Estimated by a model fitted to DFT

According to ML-estimated r²SCAN+rVV10, YbSi2(10-11) (P6/mmm) deposited on CoSi2(111) (Fm-3m) has a work of separation W_sep of 2.01 J/m^2.
According to ML-estimated r²SCAN+rVV10, SrUO4(01-12) (R-3m) deposited on Bi2O2Te(101) (I4/mmm) has a work of separation W_sep of 0.63 J/m^2.
At the ML-estimated r²SCAN+rVV10 level, ScPt3(111) (Pm-3m) deposited on LaH2(110) (Fm-3m) shows a work of separation W_sep of 2.19 J/m^2.
At the ML-estimated r²SCAN+rVV10 level, Sc5Ge3(10-10) (P63/mcm) deposited on Mo(111) (Im-3m) shows a work of separation W_sep of 3.63 J/m^2.
According to ML-estimated r²SCAN+rVV10, MgAu(100) (Pm-3m) deposited on LaNbO4(110) (C2/c) (remark: this method failed a lab check: work of separation) has a work of separation W_sep of 0.97 J/m^2.
At the ML-estimated r²SCAN+rVV10 level, the Mo-terminated Mo3Si(110) (A15 structure)/W(110) interface (remark: this method has passed no lab check, and failed one on pairs that react) shows a work of separation W_sep of 5.19 J/m^2.
According to ML-estimated r²SCAN+rVV10, KErTe2(10-14) (R-3m) deposited on BN(110) (F-43m) has a work of separation W_sep of 0.43 J/m^2.
At the ML-estimated r²SCAN+rVV10 level, I4/mmm Mn2Au(001) on R-3 Y6WO12(01-12) (remark: this method failed a lab check: work of separation) shows a work of separation W_sep of 1.45 J/m^2.
According to ML-estimated r²SCAN+rVV10, Cmcm ZrSi(111) on P21/m TaS3(10-2) has a work of separation W_sep of 1.13 J/m^2.
At the ML-estimated r²SCAN+rVV10 level, HfTe2(0001) (P-3m1) deposited on Cu3TaTe4(110) (P-43m) (remark: this method failed a lab check: work of separation) shows a work of separation W_sep of 0.31 J/m^2.
At the ML-estimated r²SCAN+rVV10 level, HfO2(010) (Pbca) deposited on C(110) (Fd-3m) shows a work of separation W_sep of 2.48 J/m^2.
At the ML-estimated r²SCAN+rVV10 level, Mn2Au(001) (I4/mmm) deposited on NbP(001) (I41md) shows a work of separation W_sep of 4.59 J/m^2.
According to ML-estimated r²SCAN+rVV10, I4/mcm Mo5Si3(110) on P4/mmm TiAl(101) has a work of separation W_sep of 3.88 J/m^2.
At the ML-estimated r²SCAN+rVV10 level, PdCu3(100) (Pm-3m) deposited on K(100) (Im-3m) shows a work of separation W_sep of 1.27 J/m^2.
At the ML-estimated r²SCAN+rVV10 level, Co(111) (Fm-3m) deposited on Ca2Si(100) (Pnma) (remark: this method failed a lab check: work of separation) shows a work of separation W_sep of 1.3 J/m^2.
At the ML-estimated r²SCAN+rVV10 level, RuAl(110) (Pm-3m) deposited on Ti5Si3(10-10) (P63/mcm) shows a work of separation W_sep of 5.01 J/m^2.
At the ML-estimated r²SCAN+rVV10 level, Bi2Se3(0001) (R-3m) deposited on BiVO4(010) (C2/c) shows a work of separation W_sep of 0.27 J/m^2.
According to ML-estimated r²SCAN+rVV10, K(110) (Im-3m) deposited on WP2(111) (Cmc21) has a work of separation W_sep of 1.11 J/m^2.
According to ML-estimated r²SCAN+rVV10, NdTe(100) (Fm-3m) deposited on NbP(103) (I41md) has a work of separation W_sep of 1.5 J/m^2.
At the ML-estimated r²SCAN+rVV10 level, Ti6O(10-10) (P-31c) deposited on CuSe2(010) (Pnnm) shows a work of separation W_sep of 4.95 J/m^2.
At the ML-estimated r²SCAN+rVV10 level, Pm-3m TmMg(100) on Cmcm YGe(001) shows a work of separation W_sep of 2.07 J/m^2.
According to ML-estimated r²SCAN+rVV10, MgPd(110) (Pm-3m) deposited on Pt2Ge3(100) (Pnma) has a work of separation W_sep of 2.34 J/m^2.
According to ML-estimated r²SCAN+rVV10, Ta2N(10-10) (P-31m) deposited on InGaN2(010) (Pmc21) [wurtzite (10-10)] (remark: this method failed a lab check: work of separation) has a work of separation W_sep of 3.14 J/m^2.
At the ML-estimated r²SCAN+rVV10 level, TaB(010) (Cmcm) deposited on CsPbBr3(110) (Pm-3m) (remark: this method failed a lab check: work of separation) shows a work of separation W_sep of 1.65 J/m^2.